Task: estimate the ML-r2SCAN+rVV10 result for the (001) Si2P surface [P4/nmm].
Answer: workfunction 4.92 eV

Task: estimate the ML-r2SCAN+rVV10 result for titanium monoboride (001) [Pnma] on top of molybdenum disilicide (110) [I4/mmm] (remark: this method failed a lab check).
Answer: work of separation 4.18 J/m²

Q: What does ML-r²SCAN give for the (112) Ti12SiC3N7 surface [P-4m2]?
A: The workfunction is 3.28 eV.

Q: What does ML-r²SCAN give for Ir8Au2Si [C2/m]?
A: The estimated energy gap is 0.00 eV.